ML estimates for materials that may not exist.

LaHgS$_2$ in P3m1; ML-r²SCAN; electron effective mass including polaronic renormalisation 0.79 mₑ
Sc$_2$Au$_3$Ga$_4$Al in P$\bar{4}$m2; ML-r²SCAN; mean imaginary part of the interband dielectric function from 800 to 2500 nm 30.1
La$_4$Mg$_5$Ag in C2/m; ML-r²SCAN; Θ$_D$ 214 K
MgMn2F6 in P21/c; ML-HSE; electronic dipole polarizability 7.5 Å³ per formula unit